These calculated values have been blurred a little, so none is exact

| compound | symmetry | system | theory | remark | result |
|---|---|---|---|---|---|
| Ru | P63/mmc | Ga substituting Ru and migrating via a Ru vacancy, hcp | approximate r2SCAN | - | hopping barrier for long-range diffusion (in all three dimensions) 2.54 eV |
| Hf0.5Zr0.5O2 in hafnia's polar orthorhombic form, with Hf and Zr in alternate (001) planes | - | complex of F substituting for O and a Hf vacancy | approximate HSE06 | the host may rearrange around F_O–v_Hf(0); F_O–v_Hf can rearrange into a lower defect; v_Hf(0) can rearrange into a lower defect; the host may rearrange around v_Hf(0); v_Hf can rearrange into a lower defect | E_B (neutral) 4.48 eV |
| cubic GaAs | - | complex of substitutional S on the As site and substitutional Sn on the Ga site at nearest-neighbour separation | approximate HSE06 | - | transition level above valence band (+2/0) 0.62 eV |
| 4H-SiC | - | complex of Si-site Sc and Si-site vanadium | approximate DFT-HSE06 | - | (-1/-2) double acceptor level above the valence band 2.81 eV |